# Surrogate-model predictions for materials that may not exist (not first-principles results)

amorphous Te0.49Ge0.28Sb0.16As0.07 was studied in ML-HSE (remark: a learned potential made the glass), where its predicted gap without tail states equals 1.23 eV.